Approximate values: calculated results with some random noise added.

Density functional theory with approximate r²SCAN puts the E_bind of the vacancy-impurity complex (attractive if > 0) for vacancy-assisted diffusion of substitutional Co on Ag sites in metallic silver (Ag) (Fm-3m, fcc) at 0.03 eV.
The E_bind of the vacancy-impurity complex (attractive if > 0) for vanadium migration by the vacancy mechanism in Ir (Fm-3m, fcc, on Ir's site, paired with a vacancy of Ir), according to approximate r²SCAN, is -0.16 eV.
Checked the approximate r²SCAN E_bind of the vacancy-impurity complex (attractive if > 0) for vacancy-assisted diffusion of substitutional Cr on Pt sites in platinum (Pt) (Fm-3m, fcc) (remark: In r2SCAN the guest polarises the host, so that the supercell has 14 Bohr magnetons at the lowest form, and 8 at the saddle) and got -0.04 eV.
Here the E_bind of the vacancy-impurity complex (attractive if > 0) for vacancy-assisted diffusion of substitutional Cr on Al sites in aluminium (Al) (Fm-3m, fcc) (remark: The lowest form has the vacancy as far from the guest as the definition allows, so they may repel, and be kept together only by the definition) is given by approximate r²SCAN as about -0.03 eV.
Turning to Mg migration by the vacancy mechanism in W (Im-3m, bcc, on W's site, paired with a vacancy of W), the approximate r²SCAN E_bind of the vacancy-impurity complex (attractive if > 0) amounts to 0.2 eV.
For vacancy-assisted diffusion of substitutional Sn on Ir sites in iridium (Ir) (Fm-3m, fcc), the approximate r²SCAN E_bind of the vacancy-impurity complex (attractive if > 0) is about 0.39 eV.
For vacancy-assisted diffusion of substitutional Co on Ti sites in titanium (Ti) (P6_3/mmc, hcp) (remark: The search reached its limit of time before it had tried every likely hop, so a lower path is likelier than usual), the E_bind of the vacancy-impurity complex (attractive if > 0) at the approximate r²SCAN level of theory is 0.23 eV.
Within the approximate r²SCAN approximation, the E_bind of the vacancy-impurity complex (attractive if > 0) for vacancy-assisted diffusion of substitutional Sn on Ir sites in iridium (Ir) (Fm-3m, fcc) takes the value about 0.50 eV.
At the approximate r²SCAN level, the E_bind of the vacancy-impurity complex (attractive if > 0) for vacancy-assisted diffusion of substitutional Ni on Rh sites in elemental rhodium (Rh) (Fm-3m, fcc) is about -0.09 eV.
Entry for vacancy-assisted diffusion of substitutional In on Cu sites in copper (Cu) (Fm-3m, fcc): approximate r²SCAN E_bind of the vacancy-impurity complex (attractive if > 0) = about 0.3 eV.
In this work, the E_bind of the vacancy-impurity complex (attractive if > 0) for vacancy-assisted diffusion of substitutional Re on Rh sites in elemental rhodium (Rh) (Fm-3m, fcc) at the approximate r²SCAN level is -0.04 eV.
Q: What is the approximate r²SCAN E_bind of the vacancy-impurity complex (attractive if > 0) for Al migration by the vacancy mechanism in Rh (Fm-3m, fcc, on Rh's site, paired with a vacancy of Rh)? A: -0.05 eV.
Applied to vacancy-assisted diffusion of substitutional Ti on W sites in wolfram (W) (Im-3m, bcc), approximate r²SCAN gives the E_bind of the vacancy-impurity complex (attractive if > 0) as -0.05 eV.
With the approximate r²SCAN functional, the E_bind of the vacancy-impurity complex (attractive if > 0) for Al migration by the vacancy mechanism in Ru (P63/mmc, hcp, on Ru's site, paired with a vacancy of Ru) works out to about 0.2 eV.
